Machine-learning estimates, not calculations

Pt (001) coating on TaN (001) (rock salt structure) by ML-r2SCAN+rVV10 (remark: this method has passed no lab check, and failed one on pairs that react) -> work of separation 4.51 J/m²
Ir3Ge7 (100) [Im-3m] covered by ThGe (100) [Fm-3m] by ML-r2SCAN+rVV10 -> work of separation 2.03 J/m²
Tl (0001) coating on B-terminated AlB2 (0001) (aluminium diboride type) by ML-r2SCAN+rVV10 (remark: this method has passed no lab check, and failed one on pairs that react) -> work of separation 1.31 J/m²
MgF2 (110) [P4_2/mnm] covered by Ru2B3 (10-10) [P6_3/mmc] by ML-r2SCAN+rVV10 (remark: this method failed a lab check: work of separation) -> work of separation 0.78 J/m²
TiO2 (100) [P4_2/mnm] covered by Ti3AlC (100) [Pm-3m] by ML-r2SCAN+rVV10 (remark: this method failed a lab check: work of separation) -> work of separation 2.21 J/m²
Al(001) on KBr(110) (rock salt structure) by ML-r2SCAN+rVV10 (remark: this method failed a lab check: a work of adhesion's change between two substrates) -> work of separation 0.28 J/m²
NbP (001) [I4_1md] covered by Co2FeSi (110) [Fm-3m] by ML-r2SCAN+rVV10 -> work of separation 4.5 J/m²
SrMg2N2 (0001) [P-3m1] covered by YPt3 (111) [Pm-3m] by ML-r2SCAN+rVV10 (remark: this method failed a lab check: work of separation) -> work of separation 1.86 J/m²
Y3TaO7 (010) [C222_1] covered by Fe (100) [Im-3m] by ML-r2SCAN+rVV10 (remark: this method failed a lab check: work of separation) -> work of separation 0.75 J/m²
HfTe2 (0001) [P-3m1] covered by Mo3Si (111) [Pm-3n] by ML-r2SCAN+rVV10 -> work of separation 1.66 J/m²
Cu6Sn5 (110) [C2/c] covered by Pd3Sn (100) [Pm-3m] by ML-r2SCAN+rVV10 -> work of separation 3.18 J/m²
NdMg2 (111) [Fd-3m] covered by TiC (100) [Fm-3m] by ML-r2SCAN+rVV10 -> work of separation 2.22 J/m²
RbTmO2 (10-14) [R-3m] covered by Ti2GaC (0001) [P6_3/mmc] by ML-r2SCAN+rVV10 (remark: this method failed a lab check: work of separation) -> work of separation 1.89 J/m²
PtSi (100) [Pnma] covered by HfIr3 (110) [Pm-3m] by ML-r2SCAN+rVV10 -> work of separation 4.75 J/m²
Pbcn V2C(010) on F-43m GaN(110) by ML-r2SCAN+rVV10 (remark: this method failed a lab check: work of separation) -> work of separation 3.52 J/m²
V3S (101) [I-42m] covered by SrPd5 (10-10) [P6/mmm] by ML-r2SCAN+rVV10 -> work of separation 3.83 J/m²